Surrogate-model predictions

ML-HSE06 predicts that the nearest-neighbour pair of one N atom in an interstitial position and Y on the Ce sublattice in ceria (CeO2) (remark: shallow levels aren't counted) has a E(0/-1) − E_VBM of 2.35 eV. ML-predicted HSE06 predicts that a Ca_Si substitution next to nitrogen substituting for silicon in beta-Si3N4 in P63/m (remark: shallow levels aren't counted) has a -1/-2 level, VBM-referenced of 2.66 eV. ML-HSE06 predicts that As on Si's site next to interstitial Ni in 4H-SiC (remark: shallow levels aren't counted) has a location of ε(+1/0) above the valence band edge of 2.42 eV. estimated HSE06 gives Cu on Al's site next to interstitial F in α-Al2O3 (remark: shallow levels aren't counted) a -2/-3 ionization level above the VBM of 4.47 eV. ML-estimated HSE06 gives a nearest-neighbor pair of a cobalt atom at an interstitial site and a Li_In substitution in bixbyite In2O3 (remark: shallow levels aren't counted) a transition level above valence band (+2/+1) of 0.4 eV. surrogate HSE06 gives Mg on Zr's site next to interstitial Li in zircon-type ZrSiO4 (remark: shallow levels aren't counted) an energy of the +1/-1 transition above the valence band top of 0.59 eV. surrogate HSE06 predicts that Sn on Ga's site next to interstitial H in zinc-blende GaSb (remark: shallow levels aren't counted) has a transition level for +2/0 relative to the VBM of 0.12 eV. estimated HSE06 gives As substituting for Si paired with an I_Ge substitution in zinc-blende SiGe (an ordered alloy) (remark: shallow levels aren't counted) a position of the 0/-1 level above the VBM of 1.06 eV.